Compound, Space group, Case, Functional, Remark, Result
"NbPt2 in contact with Si(001), with Pt segregated at the interface", -, -, ML-r²SCAN with HSE06 band edges, this method failed a lab check, n-type SBH 0.71 eV
MgNi2, No. 139, (101)-oriented surface, ML-r²SCAN, -, WF 3.91 eV
Pd3BaSb, No. 74, -, ML-r²SCAN, -, plasma energy ħω_p 2.89 eV
Hf2Pd in contact with AlN(0001), -, -, ML-r²SCAN with HSE06 band edges, this method failed a lab check, n-type SBH 2.88 eV
amorphous HfLaTiOx (Hf:La:Ti = 51:30:19), -, -, ML-r²SCAN+rVV10, a learned potential made the glass, density 7.43 g/cm³
HoPd6Cu6, Immm, -, ML-r²SCAN, -, plasma energy ħω_p 4.31 eV
rhombohedral ZnTiO3(10-14)/orthorhombic CdP2(100) heterojunction, -, -, ML-r²SCAN+rVV10 with HSE06 band edges, -, ΔEv (film relative to the substrate) -2.87 eV
Mg4TaNbN6, P-3m1, -, ML-HSE06, -, estimated VBM–CBM gap 1.62 eV
MgZn2Ga2Au4, Pmm2, "neutral Au vacancy, Au-rich", ML-r²SCAN, -, defect formation enthalpy ΔHf 0.62 eV
Sr2ThH8, Immm, -, ML-HSE06, -, estimated VBM–CBM gap 2.64 eV
Al2Be, No. 139, -, an ML model of an optimally tuned hybrid with spin-orbit coupling, -, estimated VBM–CBM gap 0.77 eV
In0.5625Al0.4375P/In0.25Ga0.75As on GaAs(001), -, -, ML-HSE06 + SOC, this method failed a lab check, ΔEv (first layer relative to the second layer) -0.80 eV
ThSiOsRu4O7, No. 12, (11-2)-oriented surface, ML-r²SCAN, -, γ_surf 1.41 J m-2
Zn4FeCa, No. 139, -, ML-r²SCAN, -, bulk modulus B0 69 GPa
AlLaTe3, No. 12, "(101)-oriented surface, from the bulk band edges", ML-HSE06, -, ionization potential 5.46 eV
GaAs/GaAs0.25P0.75 on ZnS(001), -, -, ML-HSE06 + SOC, this method failed a lab check, ΔEc (second layer relative to the first layer) 0.08 eV